Q: What does ML-DFT (r2SCAN) give for ZnAl2SnAs4 (I-42m) (temperature: 300)?
A: The mean lattice thermal conductivity with one isotope of each element at 300 K by the Boltzmann equation in r2SCAN is 26.2 W/(m K).